| crystal | symmetry | functional | predicted E_g [eV] |
|---|---|---|---|
| La2AuInS5 | Cmc21 | ML-HSE06 hybrid DFT | 1.5 |
| Al₁₀As₂₀Cd₃Ge₂Si₃Zn₂ | P1̄ | ML-evGW0 | 1.9 |
| Ba3Sc2O7 | I4/mmm | ML-HSE06 hybrid DFT | 0.0 |
| As₇CrHg₇P₆ | R3 | ML-HSE06 hybrid DFT | 0.3 |